{"compound": "thallium (0001)/lithium tantalate (11−20)", "method": "ML-r²SCAN+rVV10 with HSE06 band edges", "electron barrier [eV]": 0.88}
{"compound": "P63/mmc WB2(0001) on Pm-3m SrZrO3(100)", "method": "ML-r²SCAN+rVV10 with HSE06 band edges", "remark": "this method failed a lab check", "electron barrier [eV]": 1.42}
{"compound": "BaYThMgAl8", "space_group": "P1, triclinic", "method": "ML-r2SCAN", "formation energy [eV/atom]": -0.34}
{"compound": "scheelite-type lithium yttrium double molybdate", "space_group": "I-4, tetragonal", "system": "T/K = 300", "method": "ML-r2SCAN", "isotopically pure lattice thermal conductivity [W/(m K)]": 2.87}
{"compound": "In0.5625Ga0.4375As/In0.3125Al0.6875As heterojunction, (001) orientation, at the in-plane lattice constant of InP", "method": "ML-HSE06 + spin-orbit coupling", "remark": "this method failed a lab check", "hole barrier from the first layer into the second [eV]": 0.30}
{"compound": "a-HfO2 with a WRu3 overlayer", "method": "ML-r2SCAN", "remark": "a learned potential made the glass", "unrelaxed work of separation [J/m²]": 2.14}
{"compound": "Ti5Al9Fe4Rh6", "space_group": "P-3m1, trigonal", "method": "ML-r2SCAN", "bulk modulus [GPa]": 175}
{"compound": "a-Al-Nb-La-O (cation ratio Al:Nb:La = 68:27:5)", "method": "ML-r²SCAN+rVV10", "remark": "a learned potential made the glass", "density [g/cm³]": 3.98}